Estimates for ideal, clean interfaces

When the Li(110)–anti-CdI2-structured Nb₂C(0001) interface is calculated with ML-predicted r²SCAN+rVV10 (remark: this method has passed no lab check, and failed one on pairs that react), the work of separation is 2.29 J/m².
When orthorhombic YGe₃(001) deposited on cubic MgAu(111) is calculated with ML-predicted r²SCAN+rVV10, the work of separation is 1.78 J/m².
When rhombohedral CuInO₂(011̄2) deposited on orthorhombic Pb₃O₄(110) is calculated with ML-predicted r²SCAN+rVV10, the work of separation is 1.2 J/m².
We ran ML-predicted r²SCAN+rVV10 on trigonal La₂O₂Se(0001) deposited on tetragonal HfO₂(001) and found that its work of separation is 1.54 J/m².
When orthorhombic Ag₃Sn(001) deposited on orthorhombic AlO₂H(100) is calculated with ML-predicted r²SCAN+rVV10 (remark: this method failed a lab check: work of separation), the work of separation is 0.31 J/m².
We ran ML-predicted r²SCAN+rVV10 on tetragonal TaRu(101) deposited on hexagonal YSi₂(112̄0) and found that its work of separation is 3 J/m².
We ran ML-predicted r²SCAN+rVV10 on 6H SiC(0001)B on P-3m1 MgO2H2(0001) and found that its work of separation is 1.07 J/m².
We ran ML-predicted r²SCAN+rVV10 on P-3m1 Ni2In3(0001) on R-3m Sb2Te2Se(0001) (remark: this method failed a lab check: work of separation) and found that its work of separation is 0.6 J/m².
When tetragonal TiGa₃(112) deposited on hexagonal WC(101̄0) is calculated with ML-predicted r²SCAN+rVV10, the work of separation is 3.09 J/m².
We ran ML-predicted r²SCAN+rVV10 on hexagonal Ti₃SiC₂(0001) deposited on cubic Cs(110) and found that its work of separation is 1.23 J/m².
We ran ML-predicted r²SCAN+rVV10 on Fm-3m LaBi(100) on P-62m Pd2Si(0001) and found that its work of separation is 1.74 J/m².
We ran ML-predicted r²SCAN+rVV10 on cubic FeCo(110) deposited on tetragonal Nb₄O₅(100) and found that its work of separation is 3.53 J/m².
When cubic TiN(100) deposited on rhombohedral CuRhO₂(112̄0) is calculated with ML-predicted r²SCAN+rVV10 (remark: this method failed a lab check: work of separation), the work of separation is 2.24 J/m².
We ran ML-predicted r²SCAN+rVV10 on orthorhombic Fe₃Al₂Si₄(001) deposited on hexagonal Mg(101̄0) and found that its work of separation is 2.07 J/m².
When cubic Fe(110) deposited on cubic PbF₂(110) is calculated with ML-predicted r²SCAN+rVV10 (remark: this method failed a lab check: work of separation), the work of separation is 0.99 J/m².
We ran ML-predicted r²SCAN+rVV10 on Pnma Ir2Si(001) on P63/mmc YCuO2(10-10) (remark: this method failed a lab check: work of separation) and found that its work of separation is 1.53 J/m².
When rhombohedral Bi₂Te₃(0001) deposited on hexagonal BeO(101̄0) is calculated with ML-predicted r²SCAN+rVV10, the work of separation is 0.27 J/m².
We ran ML-predicted r²SCAN+rVV10 on monoclinic HfTe₃(001) deposited on cubic PbS(100) (remark: this method failed a lab check: work of separation) and found that its work of separation is 0.39 J/m².
When cubic Fe(110) deposited on cubic Rh(110) is calculated with ML-predicted r²SCAN+rVV10, the work of separation is 4.62 J/m².
When cubic PaN(100) deposited on cubic FeRh(100) is calculated with ML-predicted r²SCAN+rVV10, the work of separation is 3.17 J/m².
When Fm-3m VH2(110) on P4/mbm V3B2(201) is calculated with ML-predicted r²SCAN+rVV10, the work of separation is 4.31 J/m².
When cubic Cu(110) deposited on cubic ScNiSb(110) is calculated with ML-predicted r²SCAN+rVV10 (remark: this method failed a lab check: work of separation), the work of separation is 2.65 J/m².
We ran ML-predicted r²SCAN+rVV10 on hexagonal PtSb(101̄0) deposited on cubic KH(100) (remark: this method failed a lab check: work of separation) and found that its work of separation is 0.39 J/m².
When P63/mmc Tm(10-11) on Fm-3m RbBr(110) is calculated with ML-predicted r²SCAN+rVV10 (remark: this method failed a lab check: work of separation), the work of separation is 0.62 J/m².
When Pm-3m NbRh3(110) on Pm-3m ZrRh3(100) is calculated with ML-predicted r²SCAN+rVV10, the work of separation is 5.14 J/m².
We ran ML-predicted r²SCAN+rVV10 on the Co(0001)–TiSi₂(001) (C54 type) interface (remark: this method has passed no lab check, and failed one on pairs that react) and found that its work of separation is 4.36 J/m².
We ran ML-predicted r²SCAN+rVV10 on hexagonal NbN(101̄0) deposited on tetragonal Nb₅Te₄(110) and found that its work of separation is 0.88 J/m².
When Pmmn Ag3Sn(001) on Pnma CaSc2O4(001) is calculated with ML-predicted r²SCAN+rVV10 (remark: this method failed a lab check: work of separation), the work of separation is 0.99 J/m².
When tetragonal CuAl₂(110) deposited on tetragonal MnPt(101) is calculated with ML-predicted r²SCAN+rVV10, the work of separation is 3.28 J/m².
When W(110) [Im3̄m] deposited on tetragonal BaTe₃(001) is calculated with ML-predicted r²SCAN+rVV10 (remark: this method failed a lab check: work of separation), the work of separation is 2.28 J/m².
We ran ML-predicted r²SCAN+rVV10 on cubic LaH₂(110) deposited on rhombohedral LiPb(112̄0) and found that its work of separation is 1.03 J/m².
When cubic Nb₃Pt(100) deposited on cubic Fe(110) is calculated with ML-predicted r²SCAN+rVV10, the work of separation is 4.61 J/m².